# Neural-network predictions for real and hypothetical materials (not simulated directly)

- Ba2PbScGeO3 [P4/nmm]: ML-r2SCAN+rVV10 bulk modulus 67 GPa
- Cu2AgHg4B6Pd2 [P4mm], neutral B vacancy, B-rich: ML-r2SCAN+rVV10 formation energy 1.10 eV
- Ca(111) on Sr-ended SrHfO3(010) (orthorhombic perovskite structure): ML-r2SCAN+rVV10 (remark: this method failed a lab check) work of separation 0.97 J/m²
- melt-quenched amorphous Si71O6H23 (at.%, mass density 2.207 g cm⁻³): ML-r2SCAN+rVV10 (remark: a learned potential made the glass) Young's modulus 87 GPa
- melt-quenched amorphous Ga47Al18Se25S10 (at.%): ML-hybrid DFT (HSE06) (remark: a learned potential made the glass) predicted gap without tail states 2.30 eV
- I6K2LaRb [R3, #146]: ML-r2SCAN+rVV10 predicted band gap 3.77 eV
- melt-quenched amorphous Ga2O3–ZnO–SnO2 (51.5 mol% Ga2O3, 33.3 mol% ZnO, 15.2 mol% SnO2): ML-r2SCAN+rVV10 (remark: a learned potential made the glass) density 5.48 g/cm³
- Cl3H16I14Zr8 [Amm2, #38]: ML-hybrid DFT (HSE06) predicted band gap 0.34 eV
- Fm-3m Tl2PtCl6(100) on P-4m2 HgCdTe2(100) [zincblende (110)]: ML-r2SCAN+rVV10 (remark: this method failed a lab check) work of separation 0.16 J/m²
- half-Heusler VFeSb (110) on top of cubic LaTe (100): ML-r2SCAN+rVV10 (remark: this method failed a lab check) work of separation 1.77 J/m²
- CGaTa [Pma2, #28], (013) slab: ML-RPBE adsorption energy of N by RPBE -0.86 eV
- MgO6SrTe2 [Pnma, #62], O_i: ML-r2SCAN with HSE06 band edges (remark: further charges may be stable) transition level above valence band (+1/0) 0.77 eV
- a-Ti76B24 (at.%): ML-DFT (r2SCAN) (remark: a learned potential made the glass; the modulus is about 15% above a fully relaxed glass's) Young's modulus 133 GPa
- Ba2Cu2NpS5 [C2/m, #12], (100) slab, from the bulk band edges: ML-r2SCAN+rVV10 ionization potential 4.18 eV
- CdSe4Zn3 [P-4m2, #115]: ML-r2SCAN+rVV10 hole mass 0.71 m_e
- tetragonal K2HgO2 (001) on top of hexagonal MoTe2 (0001): ML-r2SCAN+rVV10 (remark: this method failed a lab check) work of separation 0.26 J/m²
- AlLiO8Sb4 [P-4b2, #117], neutral V_O, in the oxygen-rich limit: ML-DFT (r2SCAN) formation energy 3.78 eV
- W (110)/1L α-In2Se3 (octahedral In down) contact: ML-r2SCAN+rVV10 unrelaxed work of separation 5.17 J/m²
- two-layer CuSBr: ML-r2SCAN+rVV10 (remark: this method failed a lab check) work of separation 0.298 J/m²
- AgNiO4V [R3, #146]: ML-DFT (r2SCAN) hole mass 6.7 m_e
- Si [Cmcm], interstitial Cu: ML-r2SCAN with HSE06 band edges (remark: further charges may be stable) transition level above valence band (+1/0) 0.95 eV
- BiISe [Pnma, #62]: ML-rev-vdW-DF2 formation energy -0.39 eV per atom
- Ba24FeO36Pb5 [P1, #1]: ML-hybrid DFT (HSE06) predicted band gap 1.97 eV
- melt-quenched amorphous Ta2O5–B2O3–CaO (69.7 mol% Ta2O5, 13.8 mol% B2O3, 16.5 mol% CaO): ML-DFT (r2SCAN) (remark: a learned potential made the glass) static dielectric constant 16.2